A fitted model's guesses for materials that may not exist (not simulated directly):

formula  method  remark  conduction band offset Ec(Al0.5Hf0.5O1.27N0.32) − Ec(4H-SiC) [eV]
a-Al0.5Hf0.5O1.27N0.32/4H-SiC interface  ML-r²SCAN with hybrid band edges  a learned potential made the glass; this method failed a lab check  0.65